Rough figures, taken from calculations and perturbed at random

* θ-Al2O3, nearest-neighbour configuration of an extra H atom between lattice sites and the Si-on-Al substitution: approximate HSE06 (remark: at or just beyond a band edge in HSE06) ε(0/-2) − E_V 6.16 eV
* YOF (R-3m), vacancy-mediated Be_Y (V_Y partner) carrying total charge -4, rhombohedral: approximate r2SCAN (remark: The guest and the vacancy have formal charges of one sign, so they may repel, and be kept together only by the definition; The lowest form's or the saddle's largest moves, in the smaller cell and then in HSE06, add up to over 0.8 Å, so HSE06's value is less sure) kinetic barrier to long-range diffusion (within the (0 0 1) plane) 2.59 eV
* HfZrO4 (Pc), Ta_Hf-H_i pair, an ordered alloy: approximate HSE06 ε(0/-1) above the valence band maximum 5.34 eV
* 4H-SiC, complex of F substituting for C and Mg at a Si site: approximate HSE06 binding energy of the complex formed via F_C(+3) + Mg_Si(-2) → F_C–Mg_Si(+1) 4.23 eV
* cubic BAs, Si at a site normally held by As directly beside Si occupying one As site: approximate HSE06 binding energy (Fermi level at the conduction band's bottom) -0.54 eV
* polar orthorhombic HfO2, complex of Mg occupying one Hf site and a single Sr atom replacing Hf at nearest-neighbour separation: approximate HSE06 (remark: the host may rearrange around Mg_Hf–Sr_Hf(-2)) thermodynamic charge transition level (-2/-4) from the valence band 1.76 eV
* A-La2O3, N_O-V_O complex: approximate HSE06 (remark: a level of N_O–v_O may be missing) binding energy (positive if they attract) (between neutral defects) 2.02 eV
* hexagonal GaN, Ca on the Ga site paired with P at a N site: approximate HSE06 (remark: Ca_Ga–P_N can rearrange into a lower defect) fixed-charge binding energy for Ca_Ga(-1) + P_N(0) → Ca_Ga–P_N(-1) -0.74 eV
* GaSb, interstitial Au in the +1 charge state, zinc-blende: approximate r2SCAN long-range migration barrier (in all three dimensions) 0.08 eV
* alpha-quartz SiO2 (P3221), nearest-neighbour configuration of an interstitial Cu atom and Al substituting for Si: approximate HSE06 (remark: the host may rearrange around Al_Si–Cu_i(-2)) (0/-2) level measured from the valence band maximum 6.72 eV
* silicon, vacant silicon site beside phosphorus replacing a silicon atom: approximate HSE06 position of the 0/-1 level above the VBM 0.18 eV
* MgO (Fm-3m), nearest-neighbor pair of N at an O site and substitutional F on the O sublattice: approximate HSE06 (remark: F_O–N_O(+4) may not be converged) transition level for +4/+2 relative to the VBM -0.49 eV
* β-Si3N4, Sb in interstitial configuration, q = -1: approximate r2SCAN migration barrier (along [0 0 1]) 0.71 eV
* rutile GeO2, one N atom in place of a host O atom with N on the O sublattice as its nearest neighbour: approximate HSE06 (remark: the host may rearrange around N_O–N_O(+4); the host may rearrange around N_O(+4)) charge-conserving binding energy for N_O(0) + N_O(+4) → N_O–N_O(+4) 2.85 eV
* InP, Na interstitial, q = +1, zinc-blende: approximate r2SCAN energy barrier for diffusion (excluding formation) (in all three dimensions) 1.22 eV
* beta-Ga2O3, N on the O sublattice directly beside Ge at a site normally held by Ga: approximate HSE06 (remark: the host may rearrange around Ge_Ga–N_O(+3)) binding energy (attraction positive) for Ge_Ga(+1) + N_O(+2) → Ge_Ga–N_O(+3) -0.98 eV
* cubic Sc2O3 (Ia-3), substitutional N on the O site paired with one Mg atom in place of a host Sc atom at nearest-neighbour distance: approximate HSE06 (remark: Mg_Sc–N_O(+4) can rearrange into a lower defect; the host may rearrange around Mg_Sc–N_O(+4)) transition level above valence band (+4/+3) 1.51 eV
* monoclinic ZrO2 (P21/c), first-neighbour pair formed by H at an interstitial site and the F_i defect: approximate HSE06 (remark: F_i–H_i can rearrange into a lower defect; the host may rearrange around F_i(0); F_i can rearrange into a lower defect) binding energy (positive if they attract) (F_i(0) + H_i(+1) → F_i–H_i(+1)) 0.51 eV
* InGaAs2 (P-4m2), -1 state of F interstitial, ordered zinc-blende: approximate r2SCAN (remark: The lowest form's or the saddle's largest moves, in the smaller cell and then in HSE06, add up to over 0.8 Å, so HSE06's value is less sure) kinetic barrier to long-range diffusion (within the (0 0 1) plane) 0.54 eV
* SnO2, Br in interstitial configuration [+1], rutile: approximate r2SCAN migration barrier (along [0 0 1]) 0.61 eV
* hafnon, HfSiO4, Ti_Hf substitutional defect immediately neighbouring a vacancy left by a missing Si atom: approximate HSE06 (remark: the host may rearrange around Ti_Hf–v_Si(+1); a lower state of Ti_Hf–v_Si(+1) may be missing; Ti_Hf–v_Si can rearrange into a lower defect; v_Si(0) can rearrange into a lower defect; v_Si can rearrange into a lower defect) energy lowering upon pairing, Ti_Hf(+1) + v_Si(0) → Ti_Hf–v_Si(+1) 2.81 eV
* bixbyite In2O3, complex of germanium replacing an indium atom and a F_i interstitial: approximate HSE06 (remark: Ge_In–F_i can rearrange into a lower defect; F_i can rearrange into a lower defect) binding energy when E_F lies at mid-gap 0.98 eV
* wurtzite BeO (P63mc), B on the Be sublattice and a single Be vacancy on neighbouring sites: approximate HSE06 transition level above valence band (+1/0) 1.19 eV
* cubic Y2O3 (Ia-3), N_O-V_Y complex: approximate HSE06 +2/+1 ionization level above the VBM 2.11 eV